A fitted model's guesses for known or invented materials (not simulated directly).

Compound	Method	Unrelaxed work of separation [J/m²]
Ca₂N/ML MoSSe (S side down)	ML-r2SCAN+rVV10	1.81
monolayer MoTe2 on WSi2(110)	ML-r2SCAN+rVV10	0.99
monolayer Bi2Te3 on Sn(100)	ML-r2SCAN+rVV10	0.40
AuIn₂ (111)/ML MoSe₂	ML-r2SCAN+rVV10	0.44
Pb (100)/ML SnSe₂	ML-r2SCAN+rVV10	0.65
monolayer PtTe2 on HfN(100)	ML-r2SCAN+rVV10	1.59
In (001)/ML HfS₂	ML-r2SCAN+rVV10	0.45
V (110)/ML HfSe₂	ML-r2SCAN+rVV10	2.11
Mg (0001)/ML α-In₂Se₃ (tetrahedral In down)	ML-r2SCAN+rVV10	1.00
As (0001)/ML Bi₂Se₃	ML-r2SCAN+rVV10	0.28
RuAl (110)/ML WSi₂N₄	ML-r2SCAN+rVV10	0.41
Co (10-10)/ML phosphorene	ML-r2SCAN+rVV10	3.82
Sn (100)/ML arsenene	ML-r2SCAN+rVV10	0.40
1T-TaS₂/ML MoTe₂	ML-r2SCAN+rVV10	0.34
monolayer MoSi2N4 on PdBi2	ML-r2SCAN+rVV10	0.31
In (101)/ML MoTe₂	ML-r2SCAN+rVV10	0.45
monolayer BiOI on TiS2	ML-r2SCAN+rVV10	0.23
monolayer PtS2 on Mg(0001)	ML-r2SCAN+rVV10	2.00
Sn (101)/ML ZrNCl	ML-r2SCAN+rVV10	0.26
Pd (110)/ML BiOI	ML-r2SCAN+rVV10	1.08
Rh (111)/ML WSi₂N₄	ML-r2SCAN+rVV10	0.54
Ni (100)/ML TiS₃	ML-r2SCAN+rVV10	3.44
Zn (0001)/ML HfS₂	ML-r2SCAN+rVV10	0.47
Nb₂CS₂/ML PtTe₂	ML-r2SCAN+rVV10	0.36